# Predictions of a model fitted to DFT for possibly hypothetical materials (not calculations)

We ran ML-r2SCAN meta-GGA on tetragonal CaRh<sub>2</sub>PdC (P4/mmm) and found that its resistivity × MFP, worst axis is 37.3 ×10⁻¹⁶ Ω m². When BaCuSn (P4/nmm) is calculated with ML-r2SCAN meta-GGA, the resistivity × MFP, worst axis is 72 ×10⁻¹⁶ Ω m². We ran ML-r2SCAN meta-GGA on tetragonal Ru<sub>2</sub>AlB<sub>2</sub> (I4/mmm) and found that its resistivity × MFP, worst axis is 75 ×10⁻¹⁶ Ω m². We ran ML-r2SCAN+rVV10 on rhombohedral Bi<sub>2</sub>KSe<sub>4</sub> (R-3m) and found that its resistivity × MFP, worst axis is 93 ×10⁻¹⁶ Ω m².